Values estimated by a neural network (not simulated directly)

magnesium aluminate (130) (space group Cmcm, no. 63) (from the bulk band edges) was studied in ML-r2SCAN, where its ionization potential equals 5.79 eV. Sr5Zn3Se2S6 (space group R-3m, no. 166) was studied in ML-r²SCAN and r²SCAN+rVV10, where its high-frequency relative permittivity equals 4.95. InxGa1−xAs (x = 0.3125)/Ge, pseudomorphic on Ge(110) was studied in ML-HSE06 + spin-orbit coupling (remark: this method failed a lab check), where its conduction band lineup (second layer measured from the first layer) equals 0.20 eV. Within ML-r2SCAN, a V_Ni^{0} center in Ni3In2 (space group P-1, no. 2) (Ni-rich regime) is found to have a formation energy of 0.40 eV. Zr12InSn3P2 (space group P-62m) was studied in ML-r2SCAN, where its ΔHf equals -0.73 eV/atom. Within ML-r2SCAN, La6Co2Ga (010) (space group Immm, no. 71) is found to have an E_ads(H) from r2SCAN of -0.93 eV. a Cu3NbS4(110)/AlSb(100) heterostructure was studied in ML-r²SCAN+rVV10 with HSE06 band edges, where its valence band lineup (film measured from the substrate) equals -1.39 eV. Cr4Fe5Si4Te10 (space group P21, no. 4) was studied in ML-r2SCAN, where its compression modulus equals 66 GPa.